crystal & space group & system & theory & remark & result \\
\hline
Bi3Sc3ZrLi2 & R3 & (01-12) slab & ML-r2SCAN & - & specific surface energy 0.81 J/m² \\
NaK6Cs2As13P2 & P21/m & vacant arsenic site & ML-DD-RSH-CAM & further charges may be stable & E(0/-1) - E_VBM 1.72 eV \\
AuIr5S8 & F-43m & - & ML-r2SCAN & - & Drude plasma frequency 1.93 eV \\
RhSbSe & P213 & substitutional nickel on the selenium site & ML-r2SCAN with HSE06 band edges & further charges may be stable & E(+1/0) - E_VBM 0.28 eV \\
AuBaF5 & P21/c & - & ML-r2SCAN & - & hole effective mass mp* 10.7 m₀ \\
AgSrSb & P-62m & (11-21) slab & an ML model of the study of adsorption in HSE06+D4 (starting from r2SCAN's structures) & - & adsorption energy E_ads of NH3 calculated using HSE06 with the D4 dispersion correction -0.96 eV \\
K4Ti8FeO19 & Imm2 & - & ML-r2SCAN+U & without LO-TO splitting & highest Γ-point phonon frequency 859 cm⁻¹ \\
Li5SbS4Br2 & Amm2 & - & ML-r2SCAN & - & hole effective mass mp* 1.73 m₀ \\
interface between Al0.9Ta0.1O1.6 and Si & - & - & ML-r2SCAN with hybrid band edges & a learned potential made the glass; this method failed a lab check & conduction-edge offset (Al0.9Ta0.1O1.6 relative to Si) 1.55 eV \\
amorphous Si81Y16Al3 oxynitride with 16% N & - & - & ML-r2SCAN with HSE06's shift & a learned potential made the glass; this method failed a lab check & estimated Tauc gap energy ET 5.58 eV \\
ZnSr2O3 & Pnma & (001) slab & ML-r2SCAN & - & ionization potential (IP) 4.16 eV \\
Al (aluminum) & P63/mmc & aluminum vacancy hopping, path: the easiest & ML-r2SCAN+rVV10 on a learned potential's paths & - & migration barrier 0.58 eV \\
InVO4 (011) with an Ag2F (10-10) overlayer & - & - & ML-r2SCAN+rVV10 with HSE06 band edges & this method failed a lab check & Schottky barrier height for electrons 1.51 eV \\
Ge/SiGe (21.875% Ge) interface on a (110) AlAs substrate & - & - & ML-HSE06 + SOC & this method failed a lab check & conduction band offset ΔEc (positive if lower in Ge) -0.33 eV \\
In0.4375Ga0.5625As/GaAs0.5625P0.4375 on In0.375Al0.625As(001) & - & - & ML-HSE06 + SOC & this method failed a lab check & valence band offset ΔEv (positive if lower in GaAs0.5625P0.4375) -0.01 eV \\
RbK2SmV2O8 & P-3m1 & - & ML-r2SCAN & 4f levels left out & estimated band gap 3.91 eV \\